| formula | symmetry | functional | predicted E_g^dir (with SOC) [eV] |
|---|---|---|---|
| YSi2MoIr2Se5 | P21 | ML-hybrid DFT (HSE06) | 1.35 |
| CaCoO3 | P-1 | ML-hybrid DFT (HSE06) | 2.90 |
| Cu(HF2)F4 | C2 | ML-r2SCAN+rVV10 | 0.87 |
| Ca2LaSbO6 | Pc | ML-hybrid DFT (HSE06) | 5.93 |
| NaLiRe2Au2O8 | Cmcm | ML-r2SCAN+rVV10 | 0.69 |
| Na2Sb2(N2O4)F6 | C2/c | ML-DFT (r2SCAN) | 3.97 |
| NaAlGa2Ag2GeO8 | P42mc | ML-DFT (r2SCAN) | 1.71 |
| K2In5RuCl17 | P-42m | ML-r2SCAN+rVV10 | 1.34 |
| Fr2OsNCl5 | Pmmm | ML-hybrid DFT (HSE06) | 2.98 |
| C15H16ClNO3 | P21 | ML-r2SCAN+rVV10 | 3.56 |
| Ga2Al2SnSb2Se | Fmm2 | ML-hybrid DFT (HSE06) | 0.83 |
| HfZrAs4O14 | C2/m | ML-hybrid DFT (HSE06) | 5.80 |